| compound | space group | functional | direction-averaged phonon thermal conductivity of the isotopically pure crystal at 300 K from the Boltzmann transport equation with r2SCAN [W/m-K] |
|---|---|---|---|
| LiCu2VS4 | R3m, no. 160 | ML-r²SCAN | 4.9 |